## V3Cu2H2C2O12 (P-1), (010)-oriented surface, from the bulk band edges
ML-r²SCAN+U results
ionization potential: 5.90 eV

## body-centered cubic molybdenum, dilute limit of Cu doping
ML-DFT-r2SCAN results
heat of solution from its element: 1.12 eV